Approximate values from a learned model for known or invented materials (not first-principles results):

Crystal; Symmetry; Functional; Elastic constant C33 [GPa]
Mg2 O4 Ta1; I4_1/amd, tetragonal; ML-r2SCAN+U; 215
Ge3 Pd6 Sn17 Ta10 Y9; P-62m, hexagonal; ML-r2SCAN meta-GGA; 190
Ba3 Cr4 Ga1; R-3m, rhombohedral; ML-r2SCAN meta-GGA; 46
As1 F6 Mn1 Na1; P-1, triclinic; ML-r2SCAN+U; 54
Ag2 Mn1 O7 V2; P-42_1m, tetragonal; ML-r2SCAN+U; 72
ScMnIn5; P4/mmm; ML-r2SCAN meta-GGA; 91
Fe7 Rh2 Ta4 Zn7; Cmmm, orthorhombic; ML-r2SCAN meta-GGA; 227
As1 O4 V1; P2_1/c, monoclinic; ML-r2SCAN meta-GGA; 202
LaMn; Cmcm; ML-r2SCAN meta-GGA; 64
Cd4 Ge1 S1 Se6 Zr1; Pnma, orthorhombic; ML-r2SCAN+rVV10; 73
B1 Ca1 Cl1 N2 Sr1; P2_1/m, monoclinic; ML-r2SCAN meta-GGA; 75
N6 O24 Ti17; C2, monoclinic; ML-r2SCAN+U; 309
YGa10CoMo; P-1; ML-r2SCAN meta-GGA; 160
Ca4 Pt5; Immm, orthorhombic; ML-r2SCAN meta-GGA; 126
Ca1 Ru8 Si1 Sn7 Y7; P6_3/mmc, hexagonal; ML-r2SCAN meta-GGA; 162
B1 Bi2 O5; Cmc2_1, orthorhombic; ML-r2SCAN meta-GGA; 137
AgRhSe4; P2/m; ML-r2SCAN+rVV10; 77
Al3 Nb5; I4/mcm, tetragonal; ML-r2SCAN meta-GGA; 270
Sr2FeGe2O7; P-421m; ML-r2SCAN+U and HSE06; 126
Al1 Mn1 V2; Immm, orthorhombic; ML-r2SCAN meta-GGA; 193
Ca4 In6 Ir1 Ni1 Zn6; Pmma, orthorhombic; ML-r2SCAN meta-GGA; 98
Ir6 La1 Ta6; P6/mmm, hexagonal; ML-r2SCAN meta-GGA; 414
Fe1 Hf2 N1 Sc1; P3m1, trigonal; ML-r2SCAN meta-GGA; 241
Ba2 La1 Nb3 O11; Immm, orthorhombic; ML-r2SCAN meta-GGA; 179
Nd3 O6 Zn1; Cmc2_1, orthorhombic; ML-r2SCAN meta-GGA; 214
Ir2 La1 Rh5; Immm, orthorhombic; ML-r2SCAN meta-GGA; 348
La4Cu2Te; R-3m; ML-r2SCAN+rVV10; 57
H3 I2 N1 O4 Si7; P-1, triclinic; ML-r2SCAN+rVV10; 27
Ba4Mn2O7; P21/c; ML-r2SCAN+U; 157
Pd1 Ru3 Y2; R-3m, rhombohedral; ML-r2SCAN meta-GGA; 248
Cu2 La1 Ni1 Sc4; R-3m, rhombohedral; ML-r2SCAN meta-GGA; 105
GdBi2O4Br; P4/mmm; ML-r2SCAN meta-GGA; 78